Estimates, from a fitted model

# ML-estimated energy gap [electron volts]; ML-estimated highest phonon frequency [cm⁻¹]; ML-estimated polycrystalline bulk modulus [GPa]
Eu₂GaSbSe₅ = 1.5, 231, 42.5
Cs₂CeAg₃Te₄ = 1.3, 173, 24.8
Ga₄Cu₂Te₆.₈Se₀.₂ = 1.2, 215, 43.8
Hg3S1.9Se0.1I2 = 2.2, 349, 22.3
Ag₃BiSe₃ = 1.2, 195, 32.1
Zn₀.₀₉Cd₀.₉₁O = 2.6, 414, 146
BaFeCl5 = 2.5, 343, 23.5
LiLaGeS4 = 3.2, 452, 42.2
Gd₃W(BrO₂)₃ (#176) = 3.4, 736, 94
CoW₂C₂O₈Cl₂ = 2.6, 1588, 33.8
BaCuTe₀.₉Se₀.₁F = 2.4, 256, 50
Sr₂SnSe₂S₂ = 2.2, 337, 36.7
Se0.06Te0.94 = 0.38, 160, 20.3
Zn₂Sb₂S₅ = 2.0, 362, 31.9
N₂Se₃Cl = 2.1, 1035, 14.0
Na₂ZnGe₂S₀.₂₄Se₅.₇₆ = 2.4, 354, 24.5